Surrogate-model predictions

c-elemental silicon, substitutional silver atom paired with a substitutional chlorine atom (Ag_Si–Cl_Si); ML-HSE06 (remark: shallow levels aren't counted); transition level above valence band (+2/+1): 0.14 eV
beta-gallium sesquioxide, niobium substituting for gallium paired with a hydrogen interstitial (Nb_Ga–H_i); ML-HSE06; binding energy (positive if they attract) (Nb_Ga(+2) + H_i(+1) → Nb_Ga–H_i(+3)): -0.64 eV
zinc-blende indium monophosphide (space group F-43m), beryllium substituting for indium paired with a vanadium interstitial; ML-HSE06 (remark: shallow levels aren't counted); transition level above valence band (+2/+1): 0.77 eV
diamond (carbon), substitutional scandium atom paired with an oxygen interstitial (Sc_C–O_i); surrogate HSE06 (remark: shallow levels aren't counted); transition level above valence band (-1/-3): 4.84 eV
wurtzite GaN (space group P63mc), Nb on Ga's site next to interstitial N; ML-estimated HSE06; binding energy (positive if they attract) (Nb_Ga(+1) + N_i(0) → Nb_Ga–N_i(+1)): 1.87 eV
molybdenite (moly disulfide) (space group P6_3/mmc), indium substituting for molybdenum paired with the molybdenum vacancy (In_Mo–V_Mo); surrogate HSE06 (remark: shallow levels aren't counted); transition level above valence band (-1/-2): 0.45 eV
ZnTe (space group F-43m), Cl on Te's site next to Si on Te's site; ML-HSE06; binding energy (positive if they attract) (Cl_Te(+1) + Si_Te(-2) → Cl_Te–Si_Te(-1)): 0.74 eV
4H-carborundum, platinum substituting for carbon paired with titanium substituting for silicon (Pt_C–Ti_Si); ML-predicted HSE06 (remark: shallow levels aren't counted); transition level above valence band (+2/+1): 0.74 eV
alpha-quartz silicon(IV) oxide (space group P3_221), tin substituting for silicon paired with tin substituting for silicon (Sn_Si–Sn_Si); ML-HSE06 (remark: shallow levels aren't counted); transition level above valence band (-1/-2): 6.69 eV
monoclinic ZrO2 (space group P21/c), Al on Zr's site next to interstitial Cl; estimated HSE06; binding energy (positive if they attract) (Al_Zr(+1) + Cl_i(+1) → Al_Zr–Cl_i(+2)): 1.62 eV
zinc-blende ZnSe (space group F-43m), As on Zn's site next to interstitial Be; ML-predicted HSE06 (remark: shallow levels aren't counted); transition level below conduction band (+3/+1): 1.87 eV
sapphire (aluminum(III) oxide), lithium substituting for aluminum paired with nitrogen substituting for oxygen (Li_Al–N_O); estimated HSE06; binding energy (positive if they attract) (Fermi level at the conduction band's bottom): -1.43 eV
sinoite (disilicon dinitride oxide), arsenic substituting for oxygen paired with the silicon vacancy (As_O–V_Si); ML-predicted HSE06 (remark: shallow levels aren't counted); transition level above valence band (-3/-5): 5.91 eV
ordered Hf0.5Zr0.5O2 (space group Pc), carbon substituting for zirconium paired with nitrogen substituting for oxygen (C_Zr–N_O), atomically ordered alloy; ML-estimated HSE06 (remark: shallow levels aren't counted); transition level above valence band (+4/+3): 1.48 eV
hafnon (hafnium(IV) silicate), fluorine substituting for oxygen paired with sodium substituting for silicon (F_O–Na_Si); ML-HSE06 (remark: shallow levels aren't counted); transition level above valence band (+1/0): 1.23 eV
zircon-type ZrSiO4, interstitial arsenic (As_i) diffusion, net charge 0; estimated r2SCAN; migration barrier: 0.45 eV
β-trisilicon tetranitride (space group P6_3/m), beryllium substituting for silicon paired with magnesium substituting for silicon (Be_Si–Mg_Si); surrogate HSE06; binding energy (positive if they attract) (Be_Si(0) + Mg_Si(-1) → Be_Si–Mg_Si(-1)): 0.97 eV
m-hafnium(IV) oxide, titanium substituting for hafnium paired with a sodium interstitial (Ti_Hf–Na_i); ML-predicted HSE06; binding energy (positive if they attract) (between neutral defects): 2.52 eV
3C-gallium monophosphide, niobium substituting for gallium paired with sulfur substituting for phosphorus (Nb_Ga–S_P); surrogate HSE06; binding energy (positive if they attract) (Nb_Ga(0) + S_P(+1) → Nb_Ga–S_P(+1)): 0.41 eV
zinc-blende ZnS (space group F-43m), Ca on Zn's site next to interstitial Ni; ML-HSE06; binding energy (positive if they attract) (Ca_Zn(0) + Ni_i(+1) → Ca_Zn–Ni_i(+1)): 0.19 eV
zinc-blende cadmium(II) telluride, interstitial beryllium (Be_i) diffusion, doubly positive; ML-r2SCAN; migration barrier: 0.66 eV
cubic yttrium sesquioxide (space group Ia-3), magnesium substituting for yttrium paired with titanium substituting for yttrium (Mg_Y–Ti_Y); ML-HSE06; binding energy (positive if they attract) (Mg_Y(0) + Ti_Y(+1) → Mg_Y–Ti_Y(+1)): 0.38 eV
rutile SnO2 (space group P42/mnm), N on O's site next to P on O's site; ML-HSE06 (remark: shallow levels aren't counted); transition level above valence band (+4/+2): 1.58 eV
bromellite (beryllium monoxide), arsenic substituting for oxygen paired with germanium substituting for beryllium (As_O–Ge_Be); surrogate HSE06; binding energy (positive if they attract) (between neutral defects): 3.19 eV
CaF2 (space group Fm-3m), S migration by the interstitial mechanism, fluorite-type, charge +2; estimated HSE06; migration barrier: 1.27 eV
rhombohedral lithium metatantalate, interstitial sodium (Na_i) diffusion, singly positive; ML-estimated r2SCAN; migration barrier: 1.46 eV
rhombohedral lanthanum aluminium oxide, interstitial hafnium (Hf_i) diffusion, net charge +4; estimated r2SCAN; migration barrier: 2.76 eV
c-BN, Zn on B's site next to interstitial F; estimated HSE06 (remark: shallow levels aren't counted); transition level below conduction band (-1/-2): 3.39 eV
α-quartz germanium(IV) oxide, gallium substituting for oxygen paired with a hydrogen interstitial (Ga_O–H_i); ML-HSE06 (remark: shallow levels aren't counted); transition level above valence band (+1/0): 2.51 eV
zinc-blende gallium monoarsenide, niobium substituting for gallium paired with the arsenic vacancy (Nb_Ga–V_As); estimated HSE06; binding energy (positive if they attract) (Nb_Ga(0) + v_As(-1) → Nb_Ga–v_As(-1)): 1.05 eV
cubic BAs (space group F-43m), Si on As's site next to interstitial N; ML-estimated HSE06; binding energy (positive if they attract) (Si_As(-1) + N_i(0) → Si_As–N_i(-1)): 0.45 eV
diamond-cubic Ge (space group Fd-3m), B on Ge's site next to interstitial C; ML-HSE06; binding energy (positive if they attract) (B_Ge(-1) + C_i(+1) → B_Ge–C_i(0)): 1.3 eV